Note: every value here is a machine-learned estimate of the named method's result; none was calculated or measured. Some random noise has been added.

Result for silicon on the Ge sublattice where Be meets Ge(110) (remark: an idealized interface), ML-estimated DFT (r2SCAN) level, segregation energy: 0.2 eV.
For the interfacial dopant segregation energy of one tungsten atom in an interstitial position sitting between the Sn film and the Si(100) surface (remark: an idealized interface), ML-estimated DFT (r2SCAN) yields -0.69 eV.
The ML-estimated hybrid DFT (HSE06) result for the pairing energy (positive means attraction) for neutral defects of the Mn–Nb complex (Mn_i–Nb_i) in zinc blende SiGe (an ordered alloy) is 0.95 eV.
The ML-estimated r2SCAN+rVV10 number for the film-substrate work of separation (including relaxation, with the impurity remaining on the surface where it is more stable) of the Cr(110)/Sn-terminated Zr2SnC(0001) (211 MAX type) boundary decorated with boron impurities at 1.1e15 cm⁻² (remark: this method has passed no lab check, and failed one on pairs that react) is 1.8 J m-2.
The entry for the complex formed when an interstitial silver atom joins the In3V cluster in silicon-I records the ML-estimated hybrid DFT (HSE06) neutral-interstitial binding energy as 2.1 eV.
Method: ML-estimated r2SCAN+rVV10; property: relaxed adhesion energy (work per area to split the interface, minimized over which surface keeps the impurity); structure: a film of Cu(001) on HfO2(-111) (baddeleyite structure) with boron at 0.57 monolayer coverage at the interface (remark: this method failed a lab check: a work of adhesion's change between two substrates); value: 1.2 J m-2.
Our ML-estimated hybrid DFT (HSE06) estimate of the full dissociation energy (cost of separating the cluster into a vacancy and individual dopants, all neutral) for a vacancy decorated with two S and one Zn on adjacent substitutional sites in diamond-cubic germanium is 5.3 eV.
When Al2O3(0001) (corundum structure) covered first with nitrogen at 3.8 atoms per nm² and then with Pt(111) (remark: this method failed a lab check: a work of adhesion's change between two substrates) is treated with ML-estimated r2SCAN+rVV10, the relaxed work of separation (impurity left on the energetically preferred surface) is about 0.9 J m-2.
For an interface between ZrGa and Si(110) containing substitutional bismuth on the Si site (remark: an idealized interface), the interface segregation energy (lowest-energy interface site minus semiconductor bulk site) expected from ML-estimated DFT (r2SCAN) is about -1.0 eV.
Method: ML-estimated hybrid DFT (HSE06); property: E_bind (neutral pair from neutral constituents, positive if bound); structure: Mo on W's site next to O on S's site in 2H-WS2 (P63/mmc); value: about 0.25 eV.
Within ML-estimated DFT (r2SCAN), the work of separation for W(110) deposited over 8.5e14 atoms/cm² of zirconium on Ga2O3(100) (β-gallia structure) (remark: not checked against measurements) comes to about 1.88 J m-2.
The table lists the ML-estimated hybrid DFT (HSE06) binding energy (positive if they attract) (between neutral defects) for Sb on S's site next to Se on S's site in 2H-MoS2 (P63/mmc) as 0.4 eV.
Evaluating the interfacial work of separation (both surfaces relaxed, impurity retained by the one that binds it more strongly) for the Tl(0001)-on-MgB2(10-11) (aluminium diboride type) interface carrying 11.1 atoms of nitrogen per square nanometre (remark: not checked against measurements) with ML-estimated DFT (r2SCAN) gives 0.5 J m-2.
Property: relaxed separation work; system: W(110) on AlF3(01-12) (rhombohedral trifluoride type) with 2/3 ML of fluorine trapped beneath the film (remark: not checked against measurements); ML-estimated DFT (r2SCAN) value: about 0.68 J m-2.
For the segregation energy per atom (most stable interface position minus a position inside the semiconductor) for substitutional bismuth sitting between the IrGe (MnP type) film and the Ge(110) surface (remark: an idealized interface), the ML-estimated DFT (r2SCAN) value is -2.1 eV.
Using ML-estimated hybrid DFT (HSE06), we find that the complex binding energy for neutral pair from neutral constituents (positive if bound) for vanadium on Si's site next to interstitial Ag in Si2N2O (Cmc21) is about 1.6 eV.
